Estimates for ideal, clean interfaces

At the ML-r2SCAN+rVV10 level, rhombohedral RbYS₂ (10-11) covered by tetragonal MnPd (110) (remark: this method failed a lab check: work of separation) shows a work of separation of 0.8 J m-2.

According to ML-r2SCAN+rVV10, Pn-3m Ag2O(100) on P3121 GeO2(10-11) has a work of separation of 1.1 J m-2.

At the ML-r2SCAN+rVV10 level, the Cr (110)/HfSi (111) interface (remark: this method has passed no lab check, and failed one on pairs that react) shows a work of separation of 3.6 J m-2.

At the ML-r2SCAN+rVV10 level, A15 Nb₃Au (110) covered by fcc Cu (110) shows a work of separation of 4.3 J m-2.

At the ML-r2SCAN+rVV10 level, Fm-3m TaC(100) on P63/mmc La(0001) shows a work of separation of 2.5 J m-2.

According to ML-r2SCAN+rVV10, CoAl(110) on PtCoO2(11−20) (delafossite structure) (remark: this method has passed no lab check, and failed one on pairs that react) has a work of separation of 3.1 J m-2.

According to ML-r2SCAN+rVV10, Fd-3m ZrMo2(110) on Pm-3m TiRu(111) has a work of separation of 5.2 J m-2.

According to ML-r2SCAN+rVV10, marcasite-type OsSb₂ (010) covered by zinc-blende AlSb (110) has a work of separation of 1.4 J m-2.

At the ML-r2SCAN+rVV10 level, orthorhombic YAlO₃ (100) covered by orthorhombic Rb₂PtS₂ (001) shows a work of separation of 0.4 J m-2.

At the ML-r2SCAN+rVV10 level, tetragonal Sn (101) covered by tetragonal Nb₃Si₂ (110) shows a work of separation of 2.8 J m-2.

At the ML-r2SCAN+rVV10 level, tetragonal NbP (001) covered by cubic ErSb (100) shows a work of separation of 2.6 J m-2.

At the ML-r2SCAN+rVV10 level, cubic SrZrO₃ (100) covered by tetragonal PrOI (001) shows a work of separation of 0.4 J m-2.